Estimates, from a fitted model

Each compound, then its ML-estimated band gap energy [eV]
K2RbBiCl6 3.33
Bi0.52Dy0.48VO4 (bismuth dysprosium vanadium oxide) 2.61
Gd6Be2Se11 (gadolinium beryllium selenide) 1.97
ScSi2Br3O13 5.06
Mn0.25Ce0.03Fe0.97O2 1.71
Be2Si0.9Sn0.1O4 7.33
CsErGeSe4 2.21
Cd0.986Te0.5285F0.2265Sb0.259 1.08
K2BaP1.6As0.4S6 3.19
K0.6Na0.4InSnS4 2.45
cubic CuBr0.6Cl0.4 (#216) 2.98
MgCu1.9Tl0.1SnS4 1.62
Cs4SiS4 3.56
KGa3As2S10 2.61
CeTmS2.7Se0.3 1.58
Mg0.9Cu0.1O (magnesium copper oxide) 3.31
Ca2NiN1.9P0.1 1.11
Cu2SiHgO4 1.62
CdBr1.5I0.5 4.02
InH3Si3O6 5.35
MgZnY0.06Al3.94O8 6.92
MgZn2As2 (magnesium zinc arsenide) 1.10
Sn0.9Ru0.1H4Se2O10 3.01
Cu0.99P2.97Sb0.03S6 1.90
Eu2MgSi2S6O 2.51
rhombohedral NaFe0.6Ga0.4O2 (sodium iron gallium oxide) (#166) 2.35
SrCoIO2 2.43
Nd3W(BrO2)3 3.34
orthorhombic NaEuSbS4 (#40) 1.49
In4Se2.88S0.12 0.67
Cs2AgBi0.49Sb0.51Br6 2.14
Cu0.88Ag0.07Li0.03InTe2 0.98